Estimates, from a fitted model

# ML-estimated band gap [eV]
Zn0.98Cu0.02O = 3.22
Ca2MoO3F2 = 1.58
CeRbSe4 = 1.56
ReOSe = 1.02
Y2C3N5.4As0.6 = 3.57
SrMgPF = 2.26
In0.97BGa0.03As2 = 1.02
Cs2LiBi2I3Cl6 = 2.35
K2Zr2Se2O11 = 4.37
Ag2Se4GeZn = 1.61
Zr4GaSe8 = 0.62
CuLiPSe4 = 1.47
Pd2FeF2 = 1.92
Li0.16In1.84Se2.65 = 1.65
Ba4Ge3S9Br2 = 2.86
K2Ba3Se4 = 3.08
RbEuGe0.9Si0.1S4 = 1.76
LuBSbO4Cl = 3.73
Au0.2Ga0.8N = 1.82
CoW0.25S0.75MoO7 = 2.49
Pt0.97Pd0.03C4O2I2 = 2.14
Br0.92O0.08 = 1.90
Ce1.9La0.1O3 = 2.58
K1.8Cs0.2HgC4N4 = 6.60
BiOBr0.4I0.6 = 1.83
BeSiAs2 = 1.70
Mg2Ca2P2O = 2.02
HgO0.93Te0.07 = 1.88
Al0.99H0.01N = 6.12
Na2In2SnS6 = 2.65
ZrO1.8S0.2 = 4.30
Ca4Cd2Si2Sb2O15 = 4.36